Estimates for ideal, clean interfaces

With ML-r²SCAN+rVV10, we obtain for a film of SnO₂(100) on Rb₂O(111) a work of separation of 0.77 J/m².
Calculations on a film of RuB₂(001) on WC(101̄1) with ML-r²SCAN+rVV10 yield a work of separation of 4 J/m².
Calculations on a film of TaRu(101) on Co₂FeAl(100) with ML-r²SCAN+rVV10 yield a work of separation of 4.72 J/m².
With ML-r²SCAN+rVV10, we obtain for a film of NaLuS₂(101̄4) on GaSb(100) a work of separation of 0.45 J/m².
With ML-r²SCAN+rVV10, we obtain for P4/mmm CuAu(101) on I41/amd YPO4(100) (remark: this method failed a lab check: work of separation) a work of separation of 0.72 J/m².
With ML-r²SCAN+rVV10, we obtain for a film of BaMoO₄(112) on K₂Se₃(010) a work of separation of 0.45 J/m².
With ML-r²SCAN+rVV10, we obtain for a film of Ni₂Ge(100) on CaF₂(110) (remark: this method failed a lab check: work of separation) a work of separation of 0.72 J/m².
Calculations on a film of Ti₆Ge₅(011) on BeTe(110) with ML-r²SCAN+rVV10 (remark: this method failed a lab check: work of separation) yield a work of separation of 1.3 J/m².
With ML-r²SCAN+rVV10, we obtain for a film of CsAgO(110) on MoSe₂(0001) a work of separation of 0.33 J/m².
Calculations on a film of NdSb(100) on NiTe₂(0001) with ML-r²SCAN+rVV10 yield a work of separation of 0.83 J/m².
With ML-r²SCAN+rVV10, we obtain for TiAl(101) on KMgF3(110) (cubic perovskite structure) (remark: this method failed a lab check: a work of adhesion's change between two substrates) a work of separation of 0.71 J/m².
With ML-r²SCAN+rVV10, we obtain for P21/m MoTe2(001) on Fm-3m NaI(110) (remark: this method failed a lab check: work of separation) a work of separation of 0.22 J/m².
Calculations on a film of Fe(100) on LuIr₂(100) with ML-r²SCAN+rVV10 yield a work of separation of 3.54 J/m².
Calculations on a film of WC(112̄0) on Ca(111) with ML-r²SCAN+rVV10 yield a work of separation of 2.56 J/m².
Calculations on a film of GaAs(111)A on KSmS₂(0001) with ML-r²SCAN+rVV10 yield a work of separation of 0.34 J/m².
Calculations on a film of HfW₂(111) on GdGaO₃(110) with ML-r²SCAN+rVV10 (remark: this method failed a lab check: work of separation) yield a work of separation of 3.24 J/m².
With ML-r²SCAN+rVV10, we obtain for Pm-3m NbRh3(110) on Fd-3m NdPt2(110) a work of separation of 4.37 J/m².
With ML-r²SCAN+rVV10, we obtain for a film of ZrRu(100) on Ta(100) a work of separation of 6.69 J/m².
Calculations on a film of FeAl₆(100) on TaB₂(101̄1) with ML-r²SCAN+rVV10 yield a work of separation of 2.48 J/m².
Calculations on P63/mmc Be(0001) on I4/mmm WSi2(110) with ML-r²SCAN+rVV10 yield a work of separation of 3.12 J/m².
Calculations on a film of PtSn₂(110) on rhombohedral LaAlO₃(112̄0) with ML-r²SCAN+rVV10 (remark: this method failed a lab check: work of separation) yield a work of separation of 0.7 J/m².
Calculations on a film of HfH₂(112) on NdSb(100) with ML-r²SCAN+rVV10 yield a work of separation of 1.49 J/m².
With ML-r²SCAN+rVV10, we obtain for a film of TaN(101̄0) (P6̄m2) on SrO(100) (remark: this method failed a lab check: work of separation) a work of separation of 0.73 J/m².
Calculations on a film of HoHg(110) on Fe₃Al₂Si₄(001) with ML-r²SCAN+rVV10 yield a work of separation of 2.74 J/m².
With ML-r²SCAN+rVV10, we obtain for a film of HgCdO₂(111̄) on MgH₂(100) a work of separation of 0.95 J/m².
With ML-r²SCAN+rVV10, we obtain for Pm-3m RuAl(100) on Pm-3m LuMg(100) a work of separation of 4.81 J/m².
Calculations on Pmmn CuTe(001) on Fm-3m HoAs(100) with ML-r²SCAN+rVV10 yield a work of separation of 0.52 J/m².
With ML-r²SCAN+rVV10, we obtain for a film of CoGe(001) on SrS(100) (remark: this method failed a lab check: work of separation) a work of separation of 1.34 J/m².
With ML-r²SCAN+rVV10, we obtain for a film of CdTe(110) on SrTa₂O₆(001) a work of separation of 0.4 J/m².
With ML-r²SCAN+rVV10, we obtain for Fm-3m Co2MnSn(111) on P4/mbm RbAlF4(001) (remark: this method failed a lab check: work of separation) a work of separation of 0.28 J/m².
Calculations on a film of Gd₂BiO₂(001) on Sb₂AsS₂(201̄) with ML-r²SCAN+rVV10 (remark: this method failed a lab check: work of separation) yield a work of separation of 2.13 J/m².
Calculations on Cr(110) in contact with orthorhombic perovskite-structured NaTaO₃(120) with ML-r²SCAN+rVV10 (remark: this method failed a lab check: a work of adhesion's change between two substrates) yield a work of separation of 1.49 J/m².